Machine-learning estimates, not calculations

| Crystal | Functional | Ideal work of separation [J/m²] |
|---|---|---|
| BaSrTi<sub>2</sub>O<sub>6</sub>(100) [perovskite (110)]/GdGaO<sub>3</sub>(001) | estimated r2SCAN+rVV10 | 3.1 |
| SrH<sub>2</sub>(100)/AlP(110) | estimated r2SCAN+rVV10 | 1.34 |
| TiGe<sub>2</sub>(111)/Pt<sub>2</sub>Ge(10-10) | estimated r2SCAN+rVV10 | 2.68 |
| W<sub>2</sub>C(010)/AuSn(10-10) | estimated r2SCAN+rVV10 | 2.78 |